# Predictions of a model fitted to DFT for possibly hypothetical materials

1. InP–Al0.75In0.25As heterointerface, pseudomorphic on GaAs(001): ML-HSE06 + SOC (remark: this method failed a lab check) valence band offset Ev(InP) − Ev(In0.25Al0.75As) 0.00 eV
2. In2ScF9 (F222), point defect V(F): ML-HSE06 (remark: further charges may be stable) transition level ε(-1/0) measured from the VBM 5.97 eV
3. GaMgRbF6 (Imma): ML-r2SCAN mh* 8.7 m_e
4. Mg3ScGa4 (C2/m): ML-r2SCAN bulk modulus K 61 GPa
5. CdBrF (P21/m): ML-r2SCAN+rVV10 E_f -1.75 eV/atom
6. Al4MgCdO8 (P1), (1-10) slab: ML-r2SCAN valence band maximum below the vacuum level 6.32 eV
7. Ni2Cu2GaAl (P-42m): ML-r2SCAN plasma frequency 6.68 eV
8. a-TaGaHfOx (Ta:Ga:Hf = 40:31:29): ML-r2SCAN+rVV10 (remark: a learned potential made the glass) density ρ 7.49 g/cc
9. AlAu3Sc3 (Cmcm): ML-r2SCAN intrinsic resistivity at 300 K 65 uOhm cm
10. a-YSiScAlOx (Y:Si:Sc:Al = 39:32:18:11): an ML model of a learned potential density ρ 3.88 g/cc
11. CuAl (10-1) (C2/m)/Nb2O5 (001) (C2/c) contact: ML-r2SCAN+rVV10 with HSE06 band edges (remark: this method failed a lab check) n-type Schottky barrier 0.22 eV
12. a-Si–Te–Se (22 at.% Si, 24 at.% Te and 54 at.% Se): ML-r2SCAN+rVV10 (remark: a learned potential made the glass) density ρ 4.04 g/cc
13. Cd7MgS8 (F-43m): ML-r2SCAN+rVV10 orientation-averaged linear expansion coefficient α(300 K) 3.7 10⁻⁶/K
14. a-Si0.8Ta0.2O2.1 on a Si substrate: ML-r2SCAN with hybrid band edges (remark: a learned potential made the glass; this method failed a lab check) conduction-edge offset (Si0.8Ta0.2O2.1 minus Si) 1.93 eV
15. a-LaAlSiOx (La:Al:Si = 51:27:22): ML-r2SCAN (remark: a learned potential made the glass) E_form -3.43 eV/atom
16. Mg6CeBaNaKGe6 (Pmm2): ML-r2SCAN bulk modulus K 40.7 GPa